Task: estimate the ML-r²SCAN+rVV10 result for In4SiTe4 (I-4).
Answer: ΔEf -0.28 eV per atom

Q: What does ML-hybrid DFT (HSE06) give for Sc0.49Al0.44Sr0.07O1.296N0.113 glass (remark: a learned potential made the glass)?
A: The predicted electronic band gap taking tail states into account is 4.48 eV.

Q: What does ML-r²SCAN+rVV10 give for Ca8Bi5Sb (I-4)?
A: The predicted band-gap energy is 0.00 eV.

Q: What does ML-DFT (r2SCAN) give for ScCu on a CdZnTe2(001) substrate?
A: The interface energy is -0.49 J m-2.

Q: What does ML-r²SCAN+rVV10 give for BaCaSi (Pnma)?
A: The shear modulus is 20.5 GPa.

Task: estimate the ML-r²SCAN+rVV10 result for the La7Ga2AuO2(110) surface (Imma).
Answer: surface energy γ 1.03 J m-2

Q: What does ML-r²SCAN+rVV10 with HSE06 band edges give for a face-centered cubic Pt(111) contact on rhombohedral LiTaO3(11-20) (remark: this method failed a lab check)?
A: The Schottky barrier Φn is 2.03 eV.

Q: What does ML-hybrid DFT (HSE06) give for CoInS (P-1)?
A: The predicted band-gap energy is 0.00 eV.

Task: estimate the ML-r²SCANh result for Na2NiRh2Se6 (C2/m).
Answer: predicted band-gap energy 1.03 eV

Q: What does ML-r²SCAN+rVV10 give for Ag2WTe4 (I-42m)?
A: The ΔEf is 0.01 eV per atom.

Task: estimate the ML-DFT (r2SCAN) result for the (11-22) surface of CaRh5 (P6/mmm).
Answer: WF 4.22 eV

Task: estimate the ML-r²SCAN+rVV10 with HSE06 band edges result for Ni(111) on KBr(110) (rock salt structure).
Answer: Schottky barrier Φn 2.10 eV